Surrogate-model predictions

Task: estimate the ML-HSE06 result for a complex of selenium on the oxygen site and a vacant oxygen site in θ-Al2O3 [C2/m] (remark: shallow levels aren't counted).
Answer: ε(+3/+2) measured down from the conduction band edge 6.26 eV

Q: What does ML-predicted HSE06 give for a Mn atom at an interstitial site beside As replacing an In atom in zinc-blende InP [F-43m]?
A: The energy gain upon As_In(0) + Mn_i(+1) → As_In–Mn_i(+1) is 0.89 eV.

Q: What does ML-estimated HSE06 give for the Zr_Y-Li_i pair in bixbyite Y2O3?
A: The complex binding energy for total charge 0 is 0.65 eV.

Q: What does ML-predicted HSE06 give for a nearest-neighbor pair of yttrium on the calcium site and hafnium replacing a calcium atom in CaF2 [Fm-3m] (remark: shallow levels aren't counted)?
A: The transition level above valence band (-1/-2) is 9.33 eV.

Q: What does ML-predicted HSE06 give for the As_C-Mn_i complex in diamond?
A: The binding energy for E_F pinned at the valence band's top is -1.64 eV.

Q: What does surrogate HSE06 give for the nearest-neighbour pair of Mg at a site normally held by Hf and the O-on-Hf substitution in m-HfO2 (remark: shallow levels aren't counted)?
A: The -3/-4 ionization level above the VBM is 3.78 eV.

Q: What does ML-estimated HSE06 give for a nearest-neighbor pair of interstitial Fe and substitutional Li on the Ga sublattice in wurtzite GaN (remark: shallow levels aren't counted)?
A: The transition level above valence band (0/-1) is 2.08 eV.

Task: estimate the ML-estimated r2SCAN result for Sc_i with charge +1 in wurtzite BeO.
Answer: activation energy for migration 1.21 eV

Q: What does surrogate HSE06 give for vacancy-mediated P_O (V_O partner) in charge state -1 in La2O3 [P-3m1] (hexagonal)?
A: The hopping barrier for long-range diffusion is 2.09 eV.

Q: What does ML-HSE06 give for the nearest-neighbour pair of a single O interstitial and a single Cd atom replacing Si in α-quartz SiO2?
A: The energy lowering upon pairing, Cd_Si(-2) + O_i(-2) → Cd_Si–O_i(-4) is -2.13 eV.

Task: estimate the ML-estimated HSE06 result for diffusing Cd interstitials with charge +2 in Ge (diamond-cubic).
Answer: migration enthalpy 0.57 eV

Task: estimate the ML-HSE06 result for K on Ga's site next to S on O's site in β-Ga2O3 [C2/m].
Answer: energy lowering upon pairing, K_Ga(-2) + S_O(+2) → K_Ga–S_O(0) 2.29 eV